These calculated values have been blurred a little, so none is exact

With approximate HSE06, we obtain for F on O's site next to Ti on Hf's site in HfZrO4 (space group Pc) (an ordered alloy) a binding energy E$_b$ for neutral defects (positive if bound) of 2.63 eV.

Calculations on O on C's site next to a vacancy of C in 4H-SiC (space group P63mc) with approximate HSE06 yield a trap level E$_t$ − E$_v$ (2+/1+) of 0.85 eV.

With approximate HSE06, we obtain for N on O's site next to a vacancy of O in monoclinic HfO2 (space group P21/c) a binding energy E$_b$ for Fermi level in the middle of the gap (positive if bound) of 0.47 eV.

Calculations on the chlorine–zirconium complex ($\mathrm{Cl_{O}}$–$\mathrm{Zr_{Al}}$) in α-aluminum oxide (space group No. 167) with approximate HSE06 (remark: Cl_O–Zr_Al(-2) has rearranged away from the named sites; the host may rearrange around Cl_O–Zr_Al(-2); the host may rearrange around Cl_O(-1)) yield a binding energy E$_b$ for $\mathrm{Cl_{O}}^{1-}$ + $\mathrm{Zr_{Al}}^{1-}$ ⇌ ($\mathrm{Cl_{O}}$–$\mathrm{Zr_{Al}}$)$^{2-}$ (positive if bound) of 0.99 eV.

Calculations on the boron–gallium complex ($\mathrm{B_{Ge}}$–$\mathrm{Ga_{Ge}}$) in germanium (Ge) with approximate HSE06 yield a binding energy E$_b$ for $\mathrm{B_{Ge}}^{1-}$ + $\mathrm{Ga_{Ge}}^{1-}$ ⇌ ($\mathrm{B_{Ge}}$–$\mathrm{Ga_{Ge}}$)$^{2-}$ (positive if bound) of 0.06 eV.

Calculations on the platinum–antimony complex ($\mathrm{Pt_{Si}}$–$\mathrm{Sb_{Si}}$) in silicon (Si) with approximate HSE06 yield a binding energy E$_b$ for neutral defects (positive if bound) of 0.75 eV.

With approximate HSE06, we obtain for the chlorine–silicon complex ($\mathrm{Cl_{O}}$–$\mathrm{Si_{Zr}}$) in m-zirconium dioxide a binding energy E$_b$ for Fermi level in the middle of the gap (positive if bound) of 1.79 eV.

Calculations on the aluminum–tin complex ($\mathrm{Al_{Ga}}$–$\mathrm{Sn_{Ga}}$) in IGZO (InGaZnO$_4$) (space group No. 10) (chemically ordered alloy) with approximate HSE06 yield a binding energy E$_b$ for $\mathrm{Al_{Ga}}^{0}$ + $\mathrm{Sn_{Ga}}^{1+}$ ⇌ ($\mathrm{Al_{Ga}}$–$\mathrm{Sn_{Ga}}$)$^{1+}$ (positive if bound) of 0.17 eV.

With approximate r2SCAN, we obtain for interstitial antimony diffusion in zinc-blende boron nitride (q = -1) an energy barrier for three-dimensional migration of 5.64 eV.

With approximate r2SCAN, we obtain for Co migration by the interstitial mechanism in GeO2 (space group P3121) (α-quartz, charge +2, unpaired electrons: 3) a migration energy barrier along the [0 0 1] direction of 0.36 eV.

With approximate HSE06, we obtain for the hafnium–zinc complex ($\mathrm{Hf_{In}}$–$\mathrm{Zn_{In}}$) in bixbyite indium(III) oxide (space group No. 206) a binding energy E$_b$ for $\mathrm{Hf_{In}}^{1+}$ + $\mathrm{Zn_{In}}^{1-}$ ⇌ ($\mathrm{Hf_{In}}$–$\mathrm{Zn_{In}}$)$^{0}$ (positive if bound) of 0.46 eV.

Calculations on the nitrogen–vacancy complex ($\mathrm{N_{P}}$–$\mathrm{V_{P}}$) in gallium phosphide (GaP) with approximate HSE06 (remark: N_P–v_P(-3) can rearrange into a lower defect; N_P–v_P can rearrange into a lower defect; v_P(-3) can rearrange into a lower defect; v_P can rearrange into a lower defect; a lower state of v_P(-3) may be missing) yield a binding energy E$_b$ for $\mathrm{N_{P}}^{0}$ + $\mathrm{V_{P}}^{3-}$ ⇌ ($\mathrm{N_{P}}$–$\mathrm{V_{P}}$)$^{3-}$ (positive if bound) of -0.02 eV.